Estimates for ideal, clean interfaces

Task: estimate the ML-predicted r2SCAN+rVV10 result for I41/amd YVO4(100) on Fm-3m GeTe(111).
Answer: work of separation per unit area 0.4 J/m2